AgCu3Se6Te2Tl4 in Pnnm was studied in ML-r2SCAN+rVV10, where its estimated band gap equals 0.00 eV. the Pd3B(110) (Pnma)/NdBO3(101) (Pnma) contact, fit 3 was studied in ML-r2SCAN+rVV10 with HSE06 band edges (remark: this method failed a lab check; 4f levels left out), where its electron barrier equals 3.26 eV. Within ML-r2SCAN, the (110) surface of TiPd2B2 in P4/mbm is found to have a work function of 4.44 eV. Li on Zn's site in AgZn3InS5 in P1 was studied in ML-HSE06 (remark: further charges may be stable), where its transition level above valence band (0/-1) equals 0.14 eV. A Zn atom occupying a Ga lattice site in CoGa2N3 in Cmc2_1 was studied in an ML model of the study of a defect (r2SCAN, against HSE06's band edges) (remark: further charges may be stable), where its defect's formation energy in mid-gap, under the growth that favours it equals 1.29 eV. The (001) surface plane of BaPd2Si in Pmmn was studied in ML-r2SCAN, where its surface energy equals 0.61 J/m2. Within ML-r2SCAN with HSE06 band edges, a S-on-Au antisite defect in Au5BiS4 in P-1 (remark: further charges may be stable) is found to have a transition level above valence band (+1/0) of 0.65 eV. The (100) surface plane of Ge3P5Zn4 in Pc was studied in ML-RPBE, where its adsorption energy of Cl by RPBE equals -0.76 eV. Ni3Si on c-BN(110) was studied in ML-r2SCAN, where its interface energy equals 3.86 J/m². The (201) surface plane of Cr7V3 in C2/m was studied in ML-RPBE, where its adsorption energy of O by RPBE equals -2.07 eV. Within ML-r2SCAN, the (100) surface plane of CPS2Sc4 in P2/m is found to have a surface energy of 0.96 J/m2. ordered Zr0.8Ti1.2N in R-3 was studied in ML-PBEsol+SOC, where its phonon-limited resistivity at 300 K equals 51 μΩ cm.